Y2MnGaBi (Cmm2); ML-r2SCAN+rVV10; largest local moment 3.9 μB
Ba2VSe4 (P21/c); ML-r2SCANh; largest local moment 1.06 μB
FeSc2CrS6 (Imma); ML-r2SCAN+rVV10; largest local moment 3.73 μB
Ba7CuAs16O48 (P1); ML-r2SCANh; largest local moment 0.75 μB
Na4Ag2MnBr8 (P-1); ML-r2SCAN+rVV10; largest local moment 4.6 μB
La2CaCo4 (C2/m); ML-r2SCAN; largest local moment 1.69 μB
YNi3AuB (P6/mmm); ML-r2SCAN; largest local moment 0.188 μB
NaTiAs3Ir5 (P2/c); ML-r2SCAN+rVV10; largest local moment 0.260 μB
Ce3NiC4 (P-1); ML-r2SCAN; largest local moment 0.59 μB
Li5Cu2Sc5O12 (C2); ML-r2SCAN+U; largest local moment 0.69 μB
Cu2NiSn (Fm-3m); ML-r2SCAN; largest local moment 0.253 μB
CaCoS2 (P-1); ML-r2SCAN+U; largest local moment 2.26 μB